Estimates for ideal, clean interfaces

crystal, method, remark, work of separation [J/m²]
SrH2(001)/InN(11-20) junction, ML-predicted r²SCAN+rVV10, -, 1.24
α-W(100)/Pm(0001) junction, ML-predicted r²SCAN+rVV10, -, 3.56
Hf(0001)/NiAl(110) junction, ML-predicted r²SCAN+rVV10, -, 3.96
Pnma Ru4Si3(001) on Pnnm RuP2(010), ML-predicted r²SCAN+rVV10, this method failed a lab check: work of separation, 3.46
AlP(110)/ZnAl2O4(100) junction, ML-predicted r²SCAN+rVV10, -, 3.3
YbIn(100)/YGa2(10-11) junction, ML-predicted r²SCAN+rVV10, -, 1.98
RuAl2(001)/RbF(100) junction, ML-predicted r²SCAN+rVV10, -, 0.41
Fe(110)/NbRh3(100) junction, ML-predicted r²SCAN+rVV10, -, 5.13
RbLuS2(10-14)/AgAlTe2(110) junction, ML-predicted r²SCAN+rVV10, -, 0.46
La2O2Se(0001)/TiS2(0001) junction, ML-predicted r²SCAN+rVV10, -, 0.52
Pd2B(010)/GaAs(110) junction, ML-predicted r²SCAN+rVV10, this method failed a lab check: work of separation, 1.49
Sr3SnO(100)/LaH2(111) junction, ML-predicted r²SCAN+rVV10, -, 1.26